Neural-network predictions:

Within ML-DFT-r2SCAN, (Pm,Sc)Ox-inserted amorphous SiO2/HfO2 (inserted cations: 75% Pm, 25% Sc) (remark: a learned potential made the glass; this method failed a lab check; the HfO2 is largely crystalline) is found to have a threshold voltage shift ΔVth of -0.469 V.

Within ML-DFT-r2SCAN, amorphous SiO2/HfO2 with an oxide layer of 75% Nd and 25% P (remark: a learned potential made the glass; this method failed a lab check; the HfO2 is largely crystalline) is found to have a threshold voltage shift ΔVth of -0.491 V.